Output of a DFT surrogate for real and hypothetical materials (not simulated directly)

ML-r2SCAN gives LiCaYMg3N4 (space group C2/c) an electronic part of the relative permittivity (εel) of 5.52.

ML-r2SCAN gives Rb5Hf2F13 (space group C2/m) an electronic part of the relative permittivity (εel) of 2.07.

ML-r2SCAN predicts that SnPdF4 (space group I4/mcm) has an electronic part of the relative permittivity (εel) of 3.83.

ML-HSE06 predicts that strontium nitride hydride (space group R-3m) has an electronic part of the relative permittivity (εel) of 4.69.

ML-r2SCANh predicts that CaB9N (space group R-3m) has an electronic part of the relative permittivity (εel) of 6.60.

ML-r2SCAN gives RbLi2InPd3Rh2O12 (space group P-1) an electronic part of the relative permittivity (εel) of 7.05.

ML-r2SCAN+rVV10 and PBEsol+U gives Ba3MnZrS6 (space group R-3c) an electronic part of the relative permittivity (εel) of 6.77.

ML-r2SCAN predicts that Hf2SeO6 (space group P42/mnm) has a r2SCAN-calculated ε_inf of 5.06.

ML-r2SCAN gives Zn2AlO2N (space group Cmc21) a r2SCAN-calculated ε_inf of 4.06.

ML-r2SCAN gives In2Ga3Sb5 (space group Imm2) a r2SCAN-calculated ε_inf of 15.8.

ML-HSE06 predicts that SnTeS3 (space group Pca2_1) has an electronic part of the relative permittivity (εel) of 10.0.

ML-r2SCAN+U and HSE06 predicts that Ba2La2Ge4O13 (space group C2/c) has an electronic part of the relative permittivity (εel) of 3.17.

ML-r2SCANh predicts that HgFe2O4 (space group Fd-3m) has an electronic part of the relative permittivity (εel) of 5.89.

ML-r2SCAN gives Sr2BeHfS5 (space group Cmc2_1) an electronic part of the relative permittivity (εel) of 5.65.

ML-r2SCAN gives PaCdO2N (space group P2_1/m) an electronic part of the relative permittivity (εel) of 5.71.

ML-HSE06 predicts that K4CaCu2O4 (space group P4_12_12) has an electronic part of the relative permittivity (εel) of 2.99.

ML-r2SCAN gives Na3La3Ta4Sb8O36 (space group I4/mmm) a r2SCAN-calculated ε_inf of 4.03.

ML-r2SCAN predicts that Al4Ge3N8 (space group Cm) has an electronic part of the relative permittivity (εel) of 4.62.

ML-r2SCAN gives Cs6K2RbSn6F21 (space group C2/m) an electronic part of the relative permittivity (εel) of 2.54.

ML-HSE06, on the structure from r2SCAN+rVV10 predicts that CuGaTeS (space group Amm2) has an ε∞ (HSE06) of 8.2.

ML-HSE06 predicts that YMo16O44 (space group P1) has an electronic part of the relative permittivity (εel) of 5.44.

ML-r2SCAN predicts that Mn2Ni(BF4)2F6 (space group P-1) has a r2SCAN-calculated ε_inf of 2.51.

ML-r2SCAN predicts that RbAs3O8 (space group C2/c) has an electronic part of the relative permittivity (εel) of 3.01.

ML-r2SCANh gives Sr3Zr7Be3HN13 (space group Cc) an electronic part of the relative permittivity (εel) of 6.97.

ML-HSE06 predicts that ZnGeOS (space group P2_1/m) has an electronic part of the relative permittivity (εel) of 5.39.

ML-r2SCAN+U and HSE06 gives TlGeRuO4F2 (space group P2_1) an electronic part of the relative permittivity (εel) of 4.79.

ML-HSE06 predicts that BaBiO(BO3) (space group Pbcn) has an electronic part of the relative permittivity (εel) of 3.62.

ML-r2SCAN gives LuYAl2O6 (space group Pmn21) an electronic part of the relative permittivity (εel) of 3.85.

ML-r2SCAN and r2SCAN+rVV10 predicts that GeIn3S4 (space group Cc) has an electronic part of the relative permittivity (εel) of 9.3.

ML-HSE06, on the structure from r2SCAN predicts that Mg3RhO6 (space group P-1) has an electronic part of the relative permittivity (εel) of 6.92.

ML-r2SCAN+U and HSE06 gives Al2BaMnO6 (space group C2/m) an electronic part of the relative permittivity (εel) of 3.60.

ML-HSE06 gives La6HgGe2S14 (space group P3) an electronic part of the relative permittivity (εel) of 6.45.